# Neural-network predictions for known or invented materials (not calculations)

ML-r2SCANh predicts that KScHf3Ti4O16 in P1 has a formation energy of -3.5 eV/atom.

ML-DFT-r2SCAN gives Sn₂Co₂Ga₃Pd₇ in Pmm2 an estimated band gap of 0.0 eV.

ML-DFT-r2SCAN predicts that the Y₂Pd₂O₇ (110) surface in Fd3̄m has an adsorption energy of CH3 by r2SCAN of -0.8 eV.

ML-DFT-r2SCAN predicts that ordered Mg₄.₅Zn₈.₅Sc in P6₃/mcm has an estimated band gap of 0.0 eV.

ML-DFT-HSE06 predicts that K₂NiC₂₅N(AsF₆)F₄ in P1 has an estimated band gap of 0.3 eV.

ML-DFT-r2SCAN gives the Na₄Sr₂SiP₄ (313̄) surface in Cc an ionization energy of 2.7 eV.

ML-r2SCAN+rVV10 with HSE06 band edges gives the orthorhombic Ag₃PS₄(010)/half-Heusler ThNiSn(110) interface, fit 2 a valence offset (film less substrate) of -0.9 eV.

ML-DFT-HSE06 predicts that W₃Te₄ in R3̄ has an estimated band gap of 0.0 eV.

ML-DFT-HSE06 gives C₁₀H₆Br₆CuN₂ in C2/c an estimated band gap of 3.0 eV.

ML-DFT-r2SCAN gives CsZnP₂ in Cmme a mean lattice thermal conductivity with one isotope of each element at 300 K by the Boltzmann equation in r2SCAN of 1.5 W/(m K).

ML-DFT-r2SCAN predicts that Tl₄SnO₈ in C2/m has a formation energy of -1.0 eV/atom.

an ML model of a dielectric-dependent hybrid with spin–orbit coupling gives LaScO3/KTa0.25Sb0.75O3 on Sr0.5Pb0.5Ti0.25Sn0.75O3(001) (remark: this method failed a lab check) a hole barrier from the first layer into the second of 0.4 eV.

ML-r2SCAN+rVV10 gives a-Sn₀.₇₈Al₀.₂₂OxNy (N/(N+O) = 0.08) (remark: a learned potential made the glass) a formation energy of -1.9 eV/atom.

ML-DFT-r2SCAN gives a single arsenic impurity atom in Ir in P6₃/mmc a heat of solution from its element of 1.5 eV.

ML-HSE06 with spin–orbit coupling predicts that In0.125Al0.3125Ga0.5625As/Al0.4375Ga0.5625As on AlP(001) (remark: this method failed a lab check) has an electron barrier from the first layer into the second of 0.0 eV.

ML-r2SCAN+rVV10 with HSE06 band edges gives a film of Ir(111) on LaInO₃(010) an electron barrier of 2.2 eV.